Crystal & Functional & Remark & E$_c$ − E$_F$ at the interface [eV] \\
\hline
cubic Nb(100)/trigonal GaPO$_4$(0001) & ML-r2SCAN+rVV10 with HSE06 band edges & this method failed a lab check & 1.72 \\
cubic TiN(100)/rhombohedral Ge$_4$As$_2$Te$_7$(0001) & ML-r2SCAN+rVV10 with HSE06 band edges & this method failed a lab check & -0.16 \\
cubic NiSi$_2$(110)/hexagonal BN(0001) & ML-r2SCAN+rVV10 with HSE06 band edges & this method failed a lab check & 3.32 \\
cubic Th(100)/cubic GaP(100), coincidence cell 2 & ML-r2SCAN+rVV10 with HSE06 band edges & this method failed a lab check & 1.26 \\
monoclinic TiO(001)/tetragonal CdGeAs$_2$(100) & ML-r2SCAN+rVV10 with HSE06 band edges & this method failed a lab check & 0.05 \\
hexagonal YSi$_2$(10-10)/monoclinic Bi$_2$Se$_3$O$_{10}$(11-1) & ML-r2SCAN+rVV10 with HSE06 band edges & this method failed a lab check & 1.25 \\
orthorhombic MoP$_2$(021)/monoclinic Lu$_2$Si$_2$O$_7$(110) & ML-r2SCAN+rVV10 with HSE06 band edges & this method failed a lab check & 2.50 \\
hexagonal NbAu$_2$(11-20)/cubic InAs(110) & ML-r2SCAN+rVV10 with HSE06 band edges & this method failed a lab check & -0.43 \\
hexagonal Ru(0001)/tetragonal Zn$_3$P$_2$(101) & ML-r2SCAN+rVV10 with HSE06 band edges & this method failed a lab check & 0.54 \\
Im-3m W(111) on R-3 BaSnF6(10-10) & ML-r2SCAN+rVV10 with HSE06 band edges & this method failed a lab check & 0.97 \\
Pm-3m ZrRh3(110) on R-3m RbNdS2(10-14) & ML-r2SCAN+rVV10 with HSE06 band edges & this method failed a lab check; 4f levels left out & 0.78 \\
hexagonal Zr(10-11)/trigonal La$_2$O$_3$(0001) & ML-r2SCAN+rVV10 with HSE06 band edges & this method failed a lab check & 1.03 \\
cubic LuRh$_2$(110)/hexagonal WSe$_2$(0001) & ML-r2SCAN+rVV10 with HSE06 band edges & this method failed a lab check & 0.53 \\
monoclinic TaSe$_3$(001)/orthorhombic AlGaN$_2$(100) [wurtzite (11-20)] & ML-r2SCAN+rVV10 with HSE06 band edges & this method failed a lab check & 2.82 \\
Pm-3n Mo3Ge(100) on P3121 AlAsO4(01-12) & ML-r2SCAN+rVV10 with HSE06 band edges & this method failed a lab check & 1.34 \\
Fm-3m Al(111) on I4/mcm KInTe2(110) & ML-r2SCAN+rVV10 with HSE06 band edges & this method failed a lab check & 0.72 \\
cubic NiMnSb(111)/cubic BaSnO$_3$(100) & ML-r2SCAN+rVV10 with HSE06 band edges & this method failed a lab check & -0.38 \\
tetragonal TiH$_2$(101)/cubic AlSb(111)B, coincidence cell 2 & ML-r2SCAN+rVV10 with HSE06 band edges & this method failed a lab check & 0.99 \\
cubic VH$_2$(111)/tetragonal CdZnTe$_2$(100) [zincblende (110)] & ML-r2SCAN+rVV10 with HSE06 band edges & this method failed a lab check & 0.58 \\
tetragonal TiGa$_3$(112)/cubic Dy$_2$O$_3$(110) & ML-r2SCAN+rVV10 with HSE06 band edges & this method failed a lab check; 4f levels left out & 1.68 \\
hexagonal WC(10-10)/orthorhombic ZnGeN$_2$(010) & ML-r2SCAN+rVV10 with HSE06 band edges & this method failed a lab check & 0.84 \\
cubic TmMg(100)/orthorhombic Sr$_2$Ta$_2$O$_7$(010) & ML-r2SCAN+rVV10 with HSE06 band edges & this method failed a lab check; 4f levels left out & -0.05 \\
orthorhombic Y$_3$Ge$_5$(011)/tetragonal BaMoO$_4$(001) & ML-r2SCAN+rVV10 with HSE06 band edges & this method failed a lab check & 0.83 \\
P63/mmc Tc(10-10) on P3121 Te(10-10) & ML-r2SCAN+rVV10 with HSE06 band edges & this method failed a lab check & 0.32 \\